Q: What does ML-r²SCAN+U give for Fe4AlGeO8 (P213)?
A: The E_form is -1.93 eV atom⁻¹.